Estimates for ideal, clean interfaces

Q: What does estimated r2SCAN+rVV10 give for AgBr(100)/UO3(100)?
A: The work of separation W_sep is 0.5 J m-2.

Q: What does estimated r2SCAN+rVV10 give for C2/m Lu2Si2O7(110) on Fm-3m CdO(100)?
A: The work of separation W_sep is 1.2 J m-2.

Q: What does estimated r2SCAN+rVV10 give for NbSi2(10-10)/MgB2(0001)?
A: The work of separation W_sep is 4.1 J m-2.

Q: What does estimated r2SCAN+rVV10 give for P63/mmc La(0001) on Pm-3m YB6(111)?
A: The work of separation W_sep is 2.1 J m-2.